Output of a DFT surrogate.

According to ML-r²SCAN, Sc2TiVC4 (P2/m) has a predicted bandgap energy of 0.00 eV.
According to ML-r2SCAN+U+rVV10, Cs6Na2CoW6O24·12H2O (R-3m, No. 166) has a predicted bandgap energy of 3.11 eV.
According to ML-r²SCAN, Sr4Ga6O12S (I-43m, No. 217) has a predicted bandgap energy of 3.10 eV.
At the ML-r²SCAN level, ZrWSi (P-62m, No. 189) shows a predicted bandgap energy of 0.00 eV.
At the ML-r2SCAN+rVV10 level, GaGeSn (Cc, No. 9) shows a predicted bandgap energy of 0.00 eV.
At the ML-r²SCAN level, Y3Ti3W2CO3 (P63mc, No. 186) shows a predicted bandgap energy of 0.00 eV.
At the ML-r²SCAN level, CaSrLaSbO6 (P-1) shows a predicted bandgap energy of 4.69 eV.
According to ML-r²SCAN, Li3AlP2 (I-42d, No. 122) has a predicted bandgap energy of 1.79 eV.
At the ML-r²SCAN level, MgAu2O4 (I41, No. 80) shows a predicted bandgap energy of 1.77 eV.
At the ML-r²SCAN level, CsLiPaAgF8 (I-4m2) shows a predicted bandgap energy of 2.71 eV.
At the ML-r2SCANh level, Cs2Zn3Se4 (Fmmm, No. 69) shows a predicted bandgap energy of 3.19 eV.
At the ML-r²SCAN level, In24PaV7O56 (Fmm2, No. 42) shows a predicted bandgap energy of 1.84 eV.